Surrogate-model predictions

Formula, Space group, Case, Theory, Remark, Result
monoclinic HfO2, -, Ca at a site normally held by Hf in the first coordination shell of one Be atom in place of a host Hf atom, surrogate HSE06, shallow levels aren't counted, -2/-4 transition level relative to the CBM (downward) 3.4 eV
wurtzite GaN, -, Li at an interstitial site paired with Na substituting for Ga at nearest-neighbour distance, surrogate HSE06, shallow levels aren't counted, transition level below conduction band (+1/0) 2.99 eV
h-BN, P63/mmc, Re on the B sublattice next to W at a site normally held by B, ML-estimated HSE06, shallow levels aren't counted, transition level below conduction band (0/-1) 1.31 eV
alpha-quartz SiO2, P3221, interstitial fluorine beside beryllium at a silicon site, ML-estimated HSE06, shallow levels aren't counted, -2/-3 transition level relative to the CBM (downward) 3.02 eV
bixbyite Sc2O3, -, Nb occupying one Sc site directly beside interstitial F, ML-predicted HSE06, shallow levels aren't counted, energy of the +1/0 transition below the conduction band bottom 1.76 eV
zinc-blende InP, -, Cl substituting for P next to an O atom occupying a P site, ML-estimated HSE06, shallow levels aren't counted, distance of the +3/+1 level below the conduction band 0.72 eV
orthorhombic Si2N2O, -, one Mg atom in place of a host Si atom paired with one H atom in an interstitial position at nearest-neighbour distance, surrogate HSE06, shallow levels aren't counted, transition level below conduction band (0/-1) 5.35 eV
zinc-blende GaAs, -, Sr-on-Ga substitution as a nearest neighbour of O occupying one As site, surrogate HSE06, shallow levels aren't counted, distance of the 0/-2 level below the conduction band 0.09 eV
wurtzite AlN, -, B_Al-Ba_Al complex, ML-predicted HSE06, shallow levels aren't counted, energy of the +2/+1 transition below the conduction band bottom 5.42 eV
cubic In2O3, -, nearest-neighbor pair of a V_In vacancy and a sodium atom occupying an indium site, ML-estimated HSE06, shallow levels aren't counted, transition level below conduction band (+1/0) 1.75 eV
HfZrO4, Pc, "Ge on Hf's site next to Sc on Hf's site, an ordered alloy", estimated HSE06, shallow levels aren't counted, charge transition level (+1/0) below the conduction band minimum 4.97 eV
θ-Al2O3, -, vacant O site directly beside Ni occupying one Al site, ML-predicted HSE06, shallow levels aren't counted, 0/-1 level below the conduction band minimum 2.72 eV
4H-SiC, -, K_i defect paired with one Na atom in an interstitial position at nearest-neighbour distance, ML-predicted HSE06, shallow levels aren't counted, depth of the +2/0 level below the CBM 0.13 eV
alpha-CaF2, -, Be_Ca-O_F pair, ML-predicted HSE06, shallow levels aren't counted, transition level below conduction band (+1/0) 6.94 eV
monoclinic ZrO2, -, vacancy on the Zr sublattice adjacent to one La atom in place of a host Zr atom, ML-HSE06, shallow levels aren't counted, energy of the 0/-1 transition below the conduction band bottom 4.04 eV
rutile TiO2, -, Ba substituting for Ti paired with a La atom occupying a Ti site, ML-HSE06, shallow levels aren't counted, +1/0 transition level relative to the CBM (downward) 2.98 eV
β-Si3N4, P63/m, interstitial Be next to interstitial H, ML-predicted HSE06, shallow levels aren't counted, +3/+1 level below the conduction band minimum 4.61 eV
wurtzite ZnO, -, Cu on Zn's site next to Si on O's site, estimated HSE06, shallow levels aren't counted, CBM-referenced depth of ε(+2/+1) 1.54 eV
hexagonal La2O3, P-3m1, Ga_La-Na_i pair, surrogate HSE06, shallow levels aren't counted, distance of the +1/-1 level below the conduction band 1.09 eV
zinc-blende CdTe, F-43m, nearest-neighbor pair of a tungsten atom occupying a cadmium site and arsenic substituting for cadmium, estimated HSE06, shallow levels aren't counted, distance of the +2/+1 level below the conduction band 0.87 eV
zinc-blende AlAs, -, Ga_As-F_i complex, ML-predicted HSE06, shallow levels aren't counted, 0/-1 level below the conduction band minimum 1.31 eV